Estimates, from a fitted model

# ML-estimated lattice parameter a [Å]; ML-estimated hardness [GPa]; ML-estimated bulk modulus B [GPa]; ML-estimated mean atomic volume [Å³ per atom]
RbZnAs (P4/nmm): 4.286 2.2 33.3 27.8
SrBiRh (P63/mmc, hexagonal): 6.014 2.5 65 26.0
Ba3Mg3P2WO14 (P321, trigonal): 8.67 6.1 85 14.05
Ag2Ge3O9Pb (P-3c1, trigonal): 7.90 5.0 110 13.22
BaCo2N4Sr4 (P4/ncc, tetragonal): 9.64 3.9 56 22.1
CaHN (P6/m, hexagonal): 5.663 4.8 53 12.72
K1.92Na0.08CdSe2O6 (R-3m, rhombohedral): 5.960 1.7 40.8 16.14
Ce4MoGa9.27Ge2.73 (Im-3m, cubic): 10.15 4.6 86 20.0
As2DyGaZn (P-3m1, trigonal): 4.145 3.9 63 21.7
Dy2CaO2 (I4/mmm, tetragonal): 3.887 4.8 76 19.51
Ti0.58Hf0.42Ge1.01Sn (F-43m): 5.961 4.4 110 19.02
Mn3GdAg3N3O15 (P63/m): 8.98 2.4 63 12.03
Ni2NF (I41/amd): 4.136 5.3 156 9.94
V2Ge0.57P0.43C (P63/mmc, hexagonal): 3.036 4.8 213 11.45
MgNiSiO4 (Fd-3m, cubic): 8.47 13 184 9.52
BaNiFeF (P4/nmm): 4.299 3.0 56 19.24
YI3O12 (P63/m): 8.78 3.2 40.3 15.05
CeCl4O12 (P42/n, tetragonal): 9.62 1.7 21.7 14.96
OsNiSb (F-43m, cubic): 5.091 6.2 189 15.68
Re3P7 (Im-3m, cubic): 6.44 15 212 14.48
TiAlCdFe (F-43m, cubic): 6.63 5.1 122 15.34
CaTiCu4P4O17 (P4212, tetragonal): 9.67 7.4 90 11.59
TmSiCu3 (Pm-3m, cubic): 5.427 5.4 112 14.87
HoBiAu (P-62m, hexagonal): 6.75 2.8 82 25.0
TiSiPd2 (Fm-3m): 6.014 4.7 165 14.39
PdHSPb (P4/nmm): 4.252 1.8 60 17.19
Sr5Ho8Mn4O21 (I4/m, tetragonal): 9.38 7.1 133 13.75
Al3Nd3Fe2O12 (Ia-3d): 11.95 14 171 11.59
LaSiB2Pt2 (I4/mmm, tetragonal): 4.082 10 192 14.86
Hf4.95Zr0.05Ge3 (P63/mcm, hexagonal): 8.16 7.7 136 19.01
TiPtMg (P-62m, hexagonal): 6.288 5.5 126 16.80
Tm2B2Mg (P4/mbm): 6.71 7.2 93 17.01